Neural-network predictions for known or invented materials:

Calculations on intermetallic FePd2Pt5 [I4/mmm, no. 139] with ML-DFT-r2SCAN yield a plasma frequency ωp of 4.90 eV.
With an ML model of a dielectric-dependent hybrid with spin–orbit coupling, we obtain for the β-Al0.5In0.25Ga1.25O3/β-In0.25Al0.75GaO3 heterojunction, strained to β-Al1.5In0.25Ga0.25O3 (010) (remark: this method failed a lab check) a valence band offset of the first layer with respect to the second layer of 0.10 eV.
Calculations on amorphous PbO–TiO2 (52 mol% PbO, 48 mol% TiO2) with ML-r2SCAN+rVV10 (remark: a learned potential made the glass) yield an energy of formation ΔEf of -2.46 eV per atom.
Calculations on a ZnAs(010) [Pbca]/YF3(010) [Pnma] stack with ML-r2SCAN+rVV10 (remark: this method failed a lab check) yield a work of separation W_sep of 0.35 J m-2.
With ML-DFT-HSE06, we obtain for intermetallic BaGaMo [Cmcm, no. 63] a formation enthalpy of -0.11 eV per atom.
With ML-DFT-r2SCAN, we obtain for the (112) intermetallic V5Fe10Ga4Sn surface [I4/m, no. 87] a WF of 4.14 eV.
Calculations on calcium aluminum nitride (Ca2AlN) [P2_1/c, no. 14] with ML-DFT-r2SCAN yield a predicted band gap of 0.00 eV.
Calculations on barium silver telluride (BaAg8Te6) [R-3, no. 148] with ML-DFT-HSE06 yield a predicted band gap of 0.00 eV.
Calculations on intermetallic Na10CaSn12 [I-43m, no. 217] with ML-DFT-r2SCAN yield an incompressibility of 22.1 GPa.
With ML-DFT-r2SCAN, we obtain for BiGaP2 [I-42d] a r2SCAN high-frequency relative permittivity of 15.7.
With ML-DFT-r2SCAN, we obtain for the (101) surface of Ta2Ti3B6 [Cmmm] a WF of 4.32 eV.
Calculations on Sr2NbAl3O9 [C2/c] with ML-DFT-r2SCAN (remark: without LO-TO splitting) yield an ω_max(Γ) of 931 1/cm.
With ML-DFT-r2SCAN, we obtain for a (10-1)-oriented surface of calcium cobalt titanium oxide (Ca16CoTi7O32) [P1, no. 1] a surface energy σ of 1.09 J m-2.
With ML-r2SCAN+rVV10, we obtain for HfGeF8 [Pmma, no. 51] a formation enthalpy of -3.33 eV per atom.
With ML-DFT-HSE06, we obtain for a magnesium-on-germanium antisite defect (Mg_Ge) in Na2MgGeS4 [I-4, no. 82] (remark: further charges may be stable) a trap level Et − Ev (0/1-) of 1.24 eV.
Calculations on V4SP2 [Pbam] with ML-DFT-r2SCAN yield a G of 97 GPa.
Calculations on Sc6TlSbO12 [P-3, no. 147] (at 300 K) with ML-DFT-r2SCAN yield an isotopically pure lattice thermal conductivity of 3.22 W m-1 K-1.
Calculations on the amorphous SiO2–Cd3Ru interface with ML-DFT-r2SCAN (remark: a learned potential made the glass) yield an unrelaxed interfacial separation energy per unit area of 0.14 J m-2.
With ML-r2SCAN+rVV10, we obtain for amorphous Al0.78Si0.13Zr0.09O0.8N0.54 (remark: a learned potential made the glass) an energy of formation ΔEf of -2.41 eV per atom.
With ML-DFT-r2SCAN, we obtain for SrZn3Sn2 [C2/m] an incompressibility of 51.2 GPa.
With ML-DFT-r2SCAN, we obtain for the YZn12/InGaP2(001) contact a γ_int of 0.43 J m-2.
Calculations on YNb3V5B6P [R-3, no. 148] with ML-r2SCAN, quasi-harmonic to first order yield a mean linear thermal expansion coefficient at 300 K from r2SCAN of 6.1 ppm/K.
Calculations on potassium copper hafnium telluride (KCuHfTe3) [Cmcm, no. 63] with ML-r2SCAN+rVV10 yield a formation enthalpy of -0.90 eV per atom.
With ML-r2SCAN+rVV10, we obtain for amorphous Na0.76Zn0.18Si0.06O0.27N0.27 (remark: a learned potential made the glass) an energy of formation ΔEf of -1.15 eV per atom.